Surrogate-model predictions

formula	space group	case	theory	result
zircon-type HfSiO4	-	Ta substituting for Si neighboring an interstitial Fe atom (Ta(Si)–Fe(i))	ML-estimated DFT-HSE06	complex binding energy (positive if bound) for neutral pair from neutral constituents 0.95 eV
wurtzite GaN	P63mc	Be on Ga's site next to Zr on Ga's site	estimated DFT-HSE06	complex binding energy (positive if bound) for (Be(Ga)–Zr(Ga)) (q = 0) formed from Be(Ga) (q = -1) + Zr(Ga) (q = +1) 0.6 eV
monoclinic ZrO2	P21/c	F on O's site next to interstitial Cr	surrogate DFT-HSE06	complex binding energy (positive if bound) for (F(O)–Cr(i)) (q = +4) formed from F(O) (q = +1) + Cr(i) (q = +3) -0.56 eV
alpha-Al2O3	R-3c	F substituting for O neighboring Se substituting for O (FO–SeO)	ML-estimated DFT-HSE06	complex binding energy (positive if bound) for p-type limit, EF = Ev -0.78 eV
zinc-blende InP	F-43m	Mo substituting for In neighboring antisite P on the In sublattice (MoIn–PIn)	surrogate DFT-HSE06	complex binding energy (positive if bound) for (Mo(In)–P(In)) (q = +3) formed from Mo(In) (q = +1) + P(In) (q = +2) -0.26 eV
monoclinic HfO2	P21/c	Lu on Hf's site next to interstitial N	estimated DFT-HSE06	complex binding energy (positive if bound) for (Lu(Hf)–N(i)) (q = -2) formed from Lu(Hf) (q = -1) + N(i) (q = -1) -0.07 eV
α-quartz GeO2	-	F substituting for O neighboring an interstitial C atom (F(O)–C(i))	estimated DFT-HSE06	complex binding energy (positive if bound) for n-type limit, EF = Ec 1.37 eV
beta-Si3N4	-	S substituting for N neighboring a N monovacancy (SN–VN)	ML-estimated DFT-HSE06	complex binding energy (positive if bound) for (S(N)–V(N)) (q = -2) formed from S(N) (q = -1) + V(N) (q = -1) 1.87 eV
periclase (MgO)	-	Ge substituting for Mg neighboring Te substituting for O (GeMg–TeO)	ML-DFT-HSE06	complex binding energy (positive if bound) for neutral pair from neutral constituents 0.92 eV
2H-MoS2	P63/mmc	La substituting for Mo neighboring Se substituting for S (LaMo–SeS)	ML-DFT-HSE06	complex binding energy (positive if bound) for (La(Mo)–Se(S)) (q = 0) formed from La(Mo) (q = 0) + Se(S) (q = 0) 0.03 eV
BN	F-43m	Ag substituting for B neighboring S substituting for N (AgB–SN)	surrogate DFT-HSE06	complex binding energy (positive if bound) for neutral pair from neutral constituents 5.77 eV
diamond-cubic Ge	-	substitutional As impurity neighboring an interstitial Be atom (As(Ge)–Be(i))	surrogate DFT-HSE06	complex binding energy (positive if bound) for p-type limit, EF = Ev -0.35 eV
Cu2O	Pn-3m	Li substituting for Cu neighboring Sn substituting for Cu (LiCu–SnCu)	ML-estimated DFT-HSE06	complex binding energy (positive if bound) for EF = Ev + Eg/2 0.17 eV
rhombohedral perovskite AlLaO3	-	Sb substituting for La neighboring Sn substituting for Al (SbLa–SnAl)	surrogate DFT-HSE06	complex binding energy (positive if bound) for (Sb(La)–Sn(Al)) (q = -1) formed from Sb(La) (q = -2) + Sn(Al) (q = +1) 0.47 eV
rutile SnO2	P42/mnm	Si substituting for Sn neighboring an interstitial Cl atom (Si(Sn)–Cl(i))	ML-DFT-HSE06	complex binding energy (positive if bound) for (Si(Sn)–Cl(i)) (q = +3) formed from Si(Sn) (q = +1) + Cl(i) (q = +2) 0.6 eV
beta-Ga2O3	C2/m	Mg substituting for Ga neighboring Mo substituting for Ga (MgGa–MoGa)	surrogate DFT-HSE06	complex binding energy (positive if bound) for neutral pair from neutral constituents 2.84 eV
ordered Hf0.5Zr0.5O2	Pc	Sc substituting for Hf neighboring Y substituting for Hf (ScHf–YHf), modeled as an ordered alloy	ML-estimated DFT-HSE06	complex binding energy (positive if bound) for (Sc(Hf)–Y(Hf)) (q = -2) formed from Sc(Hf) (q = -1) + Y(Hf) (q = -1) -0.15 eV
α-quartz SiO2	P3221	P on O's site next to interstitial O	ML-DFT-HSE06	complex binding energy (positive if bound) for neutral pair from neutral constituents 4.23 eV
hexagonal La2O3	P-3m1	interstitial Cl next to interstitial F	ML-estimated DFT-HSE06	complex binding energy (positive if bound) for (Cl(i)–F(i)) (q = -2) formed from Cl(i) (q = -1) + F(i) (q = -1) 0.3 eV
diamond (C)	-	substitutional S impurity neighboring a substitutional Zn impurity (SC–ZnC)	surrogate DFT-HSE06	complex binding energy (positive if bound) for p-type limit, EF = Ev 1.39 eV
cubic Y2O3	Ia-3	Sn on Y's site next to interstitial Mn	surrogate DFT-HSE06	complex binding energy (positive if bound) for (Sn(Y)–Mn(i)) (q = -2) formed from Sn(Y) (q = -1) + Mn(i) (q = -1) 0.71 eV
rutile (TiO2)	-	Ga substituting for Ti neighboring an interstitial N atom (Ga(Ti)–N(i))	estimated DFT-HSE06	complex binding energy (positive if bound) for neutral pair from neutral constituents 1.81 eV
wurtzite AlN	P63mc	interstitial Co atom neighboring an interstitial H atom (Co(i)–H(i))	ML-DFT-HSE06	complex binding energy (positive if bound) for neutral pair from neutral constituents 3.27 eV
bixbyite In2O3	Ia-3	Hf on In's site next to Si on O's site	ML-predicted DFT-HSE06	complex binding energy (positive if bound) for n-type limit, EF = Ec 0.34 eV
4H-SiC	P63mc	Mg substituting for Si neighboring Sc substituting for C (MgSi–ScC)	estimated DFT-HSE06	complex binding energy (positive if bound) for (Mg(Si)–Sc(C)) (q = +2) formed from Mg(Si) (q = 0) + Sc(C) (q = +2) 2.69 eV
c-BAs	-	F substituting for As neighboring an interstitial Cu atom (F(As)–Cu(i))	ML-predicted DFT-HSE06	complex binding energy (positive if bound) for (F(As)–Cu(i)) (q = +1) formed from F(As) (q = 0) + Cu(i) (q = +1) 1.17 eV
zinc-blende GaP	F-43m	Mg substituting for Ga neighboring Sc substituting for Ga (MgGa–ScGa)	estimated DFT-HSE06	complex binding energy (positive if bound) for EF = Ev + Eg/2 0.01 eV
ZnGaInO4	P2/m	antisite Ga on the Zn sublattice neighboring an interstitial Fe atom (Ga(Zn)–Fe(i)), modeled as an ordered alloy	surrogate DFT-HSE06	complex binding energy (positive if bound) for neutral pair from neutral constituents 0.08 eV
ZB GaAs	-	B substituting for Ga neighboring Hf substituting for Ga (BGa–HfGa)	ML-estimated DFT-HSE06	complex binding energy (positive if bound) for neutral pair from neutral constituents 0.03 eV
zinc-blende GaSb	F-43m	C on Ga's site next to interstitial Li	surrogate DFT-HSE06	complex binding energy (positive if bound) for (C(Ga)–Li(i)) (q = +2) formed from C(Ga) (q = +1) + Li(i) (q = +1) -0.14 eV
sinoite (Si2N2O)	-	Fe substituting for Si neighboring Sr substituting for Si (FeSi–SrSi)	surrogate DFT-HSE06	complex binding energy (positive if bound) for EF = Ev + Eg/2 -0.82 eV
zinc-blende Si0.5Ge0.5	-	O substituting for Si neighboring an interstitial Ni atom (O(Si)–Ni(i)), modeled as an ordered alloy	ML-predicted DFT-HSE06	complex binding energy (positive if bound) for (O(Si)–Ni(i)) (q = -1) formed from O(Si) (q = -1) + Ni(i) (q = 0) 1.06 eV